Properties predicted by machine learning for known or invented materials (not first-principles results):

ML-DFT (r2SCAN) predicts that the Ca impurity in Ni at T = 700 K has a grain boundary segregation free energy of -1.6 eV.
ML-r2SCAN+rVV10 predicts that monolayer phosphorene supported on Pt(100) has a rigid work of separation of 3.6 J/m2.
ML-r2SCAN+rVV10 predicts that amorphous Si42La36Fe22 oxide (remark: a learned potential made the glass) has an energy of formation ΔE_f of -3.2 eV/atom.
ML-r2SCAN+rVV10 predicts that NaAlF4(010) on a SrMg2As2(0001) substrate (remark: this method failed a lab check) has a work of separation W_sep of 0.4 J/m2.
ML-DFT (r2SCAN) gives the PdBi2–GaAs(001) interface an interface energy of 0.7 J/m2.
an ML model of a dielectric-dependent hybrid + SOC predicts that the Y0.5Bi0.5Al0.25In0.75O3/BaSnO3 heterojunction, strained to KNbO3 (001) (remark: this method failed a lab check) has a band offset CBM(BaSnO3) − CBM(Y0.5Bi0.5Al0.25In0.75O3) of -2.0 eV.
ML-HSE06 + SOC gives the CdS0.4375Se0.5625/GaSb heterojunction, strained to AlAs0.375Sb0.625 (001) (remark: this method failed a lab check) a band offset CBM(GaSb) − CBM(CdS0.4375Se0.5625) of 0.8 eV.
ML-DFT (r2SCAN) predicts that a (001)-oriented surface of CaN (C2/m) (from the bulk band edges) has an ionization potential (IP) of 2.0 eV.
an ML model of the study of adsorption in HSE06 (starting from r2SCAN's structures) gives a (0001)-oriented surface of Tl3Pd4 (P-3m1) an adsorption energy E_ads of S at the HSE06 level of -0.6 eV.
ML-r2SCAN+rVV10 predicts that a (001)-oriented surface of In2AgSbTe2 (I-4m2) (from the bulk band edges) has an ionization potential (IP) of 4.9 eV.
ML-r2SCAN+rVV10 gives AlN(10-10) on a Pd(100) substrate (remark: this method failed a lab check) a work of separation W_sep of 2.8 J/m2.
ML-r2SCAN+U and HSE06 gives BaNiCrP2O8 (P-1) an ε_s of 9.
an ML model of the study of adsorption in HSE06+D4 (starting from r2SCAN's structures) predicts that a (311)-oriented surface of Mg2Cu2O3 (P222) has a F adsorption energy (HSE06+D4) of -1.0 eV.
ML-DFT (r2SCAN) gives the (10-1) surface of MnNb3Ge2 (C2/m) an electron work function of 4.1 eV.
an ML model of the study of adsorption in HSE06 (starting from r2SCAN's structures) predicts that a (114)-oriented surface of Pt2TaTi (P-4m2) has an adsorption energy E_ads of H at the HSE06 level of -0.9 eV.
ML-r2SCAN+rVV10 predicts that C10H20N4O4S (P-1) has an E_f of -0.3 eV/atom.
ML-r2SCAN+rVV10 predicts that amorphous Nb21Mg17B62 (remark: a learned potential made the glass) has a mass density (ρ) of 4.9 g cm⁻³.
ML-DFT (r2SCAN) gives a (001)-oriented surface of GaScCa2O5 (Pnma) a surface energy of 1.3 J/m2.
ML-r2SCAN+rVV10 predicts that C20H12ClO2PS (P-1) has a B_0 of 12 GPa.
ML-DFT (r2SCAN) predicts that a (001)-oriented surface of BeCu2 (I4/mmm) has a surface energy of 1.8 J/m2.
ML-r2SCAN with hybrid band edges predicts that amorphous NdN on monolayer MoS2 (remark: a learned potential made the glass; this method failed a lab check; 4f levels left out) has a band offset CBM(NdN) − CBM(MoS2) of 1.4 eV.
ML-r2SCAN+rVV10 with HSE06 band edges predicts that Pt(100) on Si2N2O(110) (remark: this method failed a lab check) has an n-type Schottky barrier height of 4.5 eV.
ML-r2SCAN and HSE06 predicts that CrV4YCs2S14 (C2) has an ε_s of 9.
ML-r2SCAN with HSE06 band edges gives nitrogen replacing tellurium (N_Te) in MgTe2O5 (Pbcn) (remark: further charges may be stable) a (0/−) charge transition level above the VBM of 0.7 eV.